Estimates for ideal, clean interfaces

compound & theory & remark & work of separation [J/m²] \\
\hline
NaCl(100) (Fm-3m) grown on Sr4P2O(001) (I4/mmm) & estimated r²SCAN+rVV10 & - & 0.4 \\
Pa(110) (I4/mmm) grown on VRh3(111) (Pm-3m) & estimated r²SCAN+rVV10 & - & 4.84 \\
film of Be(0001) on Al2SiO5(101) & estimated r²SCAN+rVV10 & this method failed a lab check: a work of adhesion's change between two substrates & 1.04 \\
MnIr(112) (P4/mmm) grown on Sr2Si(001) (Pnma) & estimated r²SCAN+rVV10 & this method failed a lab check: work of separation & 2.46 \\
ZrRu(110) (Pm-3m) grown on In4Te3(010) (Pnnm) & estimated r²SCAN+rVV10 & this method failed a lab check: work of separation & 1.24 \\
Cr3Si(100) (Pm-3n) grown on TaNi2(001) (I4/mmm) & estimated r²SCAN+rVV10 & - & 5.14 \\
I4/mmm Bi2O2Se(112) on Pnma TaVO5(100) & estimated r²SCAN+rVV10 & - & 0.39 \\
Cr3C(010) (Pnma) grown on HfO2(10-1) (P2_1/c) & estimated r²SCAN+rVV10 & this method failed a lab check: work of separation & 2.7 \\
SrMg(110) (Pm-3m) grown on YNi2(110) (Fd-3m) & estimated r²SCAN+rVV10 & - & 2.25 \\
La(100) (Fm-3m) grown on RbAlF4(100) (P4/mbm) & estimated r²SCAN+rVV10 & this method failed a lab check: work of separation & 0.63 \\
Pd2Ge(11-21) (P-62m) grown on Cd(0001) (P6_3/mmc) & estimated r²SCAN+rVV10 & - & 1.79 \\
Cmcm ZrSi2(021) on Pm-3m MgAu(100) & estimated r²SCAN+rVV10 & - & 2.11 \\